Estimated by a model fitted to DFT

Formula & Symmetry & System & Functional & Remark & Result \\
\hline
ferroelectric orthorhombic HfO$_2$ & - & pair made of substitutional aluminum on the hafnium site and substitutional selenium on the oxygen site & estimated DFT-HSE06 & - & binding energy of the complex for Fermi level in the middle of the gap (positive = bound) 1.09 eV \\
zinc-blende InP & F$\bar{4}$3m & pair made of an indium vacancy and an interstitial beryllium atom & surrogate DFT-HSE06 & - & binding energy of the complex for (V$_{In}$–Be$_{i}$)$^{×}$ from V$_{In}$′′ + Be$_{i}^{••}$ (positive = bound) 2.68 eV \\
diamond cubic Si & Fd$\bar{3}$m & pair made of an interstitial carbon atom and an interstitial manganese atom & ML-predicted DFT-HSE06 & - & binding energy of the complex for Fermi level at the conduction band minimum (positive = bound) 2.23 eV \\
zircon-type ZrSiO$_4$ & - & pair made of substitutional arsenic on the silicon site and substitutional germanium on the zirconium site & estimated DFT-HSE06 & - & binding energy of the complex for neutral pair from neutral constituents (positive = bound) 0.82 eV \\
sinoite (Si$_2$N$_2$O) & - & pair made of substitutional barium on the silicon site and a silicon vacancy & ML-predicted DFT-HSE06 & shallow levels aren't counted & (-5/-6) thermodynamic transition level below the conduction band edge 1.5 eV \\
beta-Ga$_2$O$_3$ & - & pair made of substitutional chlorine on the oxygen site and substitutional niobium on the gallium site & surrogate DFT-HSE06 & shallow levels aren't counted & (+2/+1) thermodynamic transition level above the valence band edge 3.01 eV \\
ZB GaAs & - & pair made of substitutional tellurium on the arsenic site and substitutional tungsten on the gallium site & ML-predicted DFT-HSE06 & shallow levels aren't counted & (+2/+1) thermodynamic transition level below the conduction band edge 0.72 eV \\
cubic Y$_2$O$_3$ & Ia$\bar{3}$ & pair made of substitutional silicon on the yttrium site and an interstitial beryllium atom & estimated DFT-HSE06 & - & binding energy of the complex for (Si$_{Y}$–Be$_{i}$)′′ from Si$_{Y}$′′ + Be$_{i}^{×}$ (positive = bound) 1.77 eV \\
rutile GeO$_2$ & P4$_2$/mnm & pair made of substitutional zinc on the germanium site and an oxygen vacancy & surrogate DFT-HSE06 & - & binding energy of the complex for Fermi level in the middle of the gap (positive = bound) 2.35 eV \\
W & Im-3m & As migration by the vacancy mechanism, bcc, on W's site, paired with a vacancy of W & estimated DFT-r2SCAN & - & migration barrier 2.09 eV \\
2H-AlN & - & pair made of substitutional iron on the aluminum site and an interstitial manganese atom & surrogate DFT-HSE06 & shallow levels aren't counted & (0/-1) thermodynamic transition level above the valence band edge 3.99 eV \\
zinc-blende ZnSe & F$\bar{4}$3m & diffusion of interstitial phosphorus, +5 charge state & surrogate DFT-r2SCAN & - & migration barrier 1.96 eV \\
TiO2 & I41/amd & Ni migration by the interstitial mechanism, anatase, charge +3 & ML-predicted DFT-r2SCAN & - & migration barrier 0.89 eV \\
c-BN & - & pair made of substitutional iodine on the nitrogen site and substitutional silicon on the boron site & surrogate DFT-HSE06 & - & binding energy of the complex for Fermi level at the valence band maximum (positive = bound) -2 eV \\
HfZrO4 & Pc & In on Zr's site next to interstitial F, an ordered alloy & ML-DFT-HSE06 & shallow levels aren't counted & (0/-2) thermodynamic transition level above the valence band edge 1.51 eV \\
α-Al$_2$O$_3$ & R$\bar{3}$c & pair made of substitutional iron on the aluminum site and an interstitial hydrogen atom & surrogate DFT-HSE06 & - & binding energy of the complex for Fermi level at the valence band maximum (positive = bound) -0.78 eV \\